ML estimates for materials that may not exist (not simulated directly):

Calculations on Co7B3 (P63mc) with ML-r²SCAN (remark: without LO-TO splitting) yield a top optical phonon of 636 cm⁻¹.

With ML-r²SCAN, we obtain for a neutral missing Ba atom in Ba₂GeAs₂ (P2₁/c) (under barium-rich conditions) a defect formation energy of 4.14 eV.